Surrogate-model predictions

When HoTl(111) (Pm-3m) deposited on TaRu(101) (P4/mmm) is calculated with surrogate r2SCAN+rVV10, the work of separation W_sep is 2.99 J/m².

We ran surrogate r2SCAN+rVV10 on dititanium oxide (0001) (P-3m1) deposited on Ba4As2O(001) (I4/mmm) (remark: this method failed a lab check: work of separation) and found that its work of separation W_sep is 1.49 J/m².

We ran surrogate r2SCAN+rVV10 on Y2BiO2(001) (I4/mmm) deposited on zinc germanium phosphide (110) (I-42d) (remark: this method failed a lab check: work of separation) and found that its work of separation W_sep is 2.38 J/m².

When cobalt distannide (101) (I4/mcm) deposited on SrMg(100) (Pm-3m) is calculated with surrogate r2SCAN+rVV10, the work of separation W_sep is 1.76 J/m².

We ran surrogate r2SCAN+rVV10 on Hf(0001) on Ti-ended Ti2GaC(0001) (211 MAX structure) (remark: this method has passed no lab check, and failed one on pairs that react) and found that its work of separation W_sep is 4.2 J/m².

When P213 RuSi(110) on F-43m BeTe(110) is calculated with surrogate r2SCAN+rVV10, the work of separation W_sep is 1.29 J/m².

We ran surrogate r2SCAN+rVV10 on Ir3Ge7(100) (Im-3m) deposited on YNiBi(100) (F-43m) (remark: this method failed a lab check: work of separation) and found that its work of separation W_sep is 2.1 J/m².

When P-3m1 ZrTe2(0001) on Fd-3m YRh2(111) is calculated with surrogate r2SCAN+rVV10, the work of separation W_sep is 1.73 J/m².

When lanthanum(0001) (P6_3/mmc) deposited on TmIn3(110) (Pm-3m) is calculated with surrogate r2SCAN+rVV10, the work of separation W_sep is 2.18 J/m².

When scandium trialuminide (100) (Pm-3m) deposited on cobalt(100) (Fm-3m) is calculated with surrogate r2SCAN+rVV10, the work of separation W_sep is 4.4 J/m².

We ran surrogate r2SCAN+rVV10 on I4/mcm Hf2Ge(211) on Cmce CoGe2(201) and found that its work of separation W_sep is 3.02 J/m².

When titanium diantimonide (112) (I4/mcm) deposited on zirconium(0001) (P6_3/mmc) is calculated with surrogate r2SCAN+rVV10, the work of separation W_sep is 3.24 J/m².